Values estimated by a neural network

When Ca1 Mg2 P2 (space group P-3m1) is calculated with ML-r²SCAN, the polaron binding energy E_pol (electron) is 38 meV. When Ca1 Li4 N2 (space group P2_1/c) is calculated with ML-r²SCAN, the polaron binding energy E_pol (electron) is 84 meV.